In0.5Ga0.5As–In0.3125Al0.6875P heterointerface on In0.49Ga0.51As(110)
functional: ML-HSE06 + SOC
remark: this method failed a lab check
CBO (second layer relative to the first layer): 0.53 eV

Cd(SiO3)2·6H2O [P-1]
functional: ML-r2SCAN+U+rVV10
E_f: -1.59 eV atom⁻¹